# Values estimated by a neural network (not calculations)

Ba₆ZnSn₃Ge₃Au in I4mm
functional: ML-DFT (r2SCAN)
formation energy: -0.7 eV atom⁻¹